{"formula": "glassy Zr0.59Ta0.24Si0.17Ox", "xc": "ML-r2SCAN meta-GGA", "remark": "a learned potential made the glass", "dielectric constant κ (static)": 18}
{"formula": "glassy boron silicon oxynitride (B0.63Si0.37O0.757N0.619)", "xc": "ML-r2SCAN meta-GGA", "remark": "a learned potential made the glass", "dielectric constant κ (static)": 4.7}
{"formula": "amorphous Al73Si15Zr12 oxide", "xc": "ML-r2SCAN meta-GGA", "remark": "a learned potential made the glass", "dielectric constant κ (static)": 9}
{"formula": "glassy Sn0.42In0.25P0.16Te0.17Ox", "xc": "ML-r2SCAN meta-GGA", "remark": "a learned potential made the glass", "dielectric constant κ (static)": 13}
{"formula": "amorphous Zn61Sn20Ge19 oxide", "xc": "ML-r2SCAN meta-GGA", "remark": "a learned potential made the glass", "dielectric constant κ (static)": 13}
{"formula": "amorphous Si58La26Zr16 oxynitride with 59% N", "xc": "ML-r2SCAN meta-GGA", "remark": "a learned potential made the glass", "dielectric constant κ (static)": 16}
{"formula": "glassy Ge–As–Se–S (60 at.% Ge, 9 at.% As, 22 at.% Se and 9 at.% S)", "xc": "ML-r2SCAN meta-GGA", "remark": "a learned potential made the glass", "dielectric constant κ (static)": 21}
{"formula": "glassy Ge–Te–Se–S (29 at.% Ge, 22 at.% Te, 23 at.% Se and 26 at.% S)", "xc": "ML-r2SCAN meta-GGA", "remark": "a learned potential made the glass", "dielectric constant κ (static)": 10}